Surrogate-model predictions

Crystal & System & Theory & Pair binding energy (isolated defects minus complex) for Mo_Hf• + Ta_Hf• → (Mo_Hf–Ta_Hf)•• [eV] \\
\hline
m-HfO₂ & pair made of Ta incorporated on the Hf sublattice and Mo incorporated on the Hf sublattice & ML-HSE06 & -0.16 \\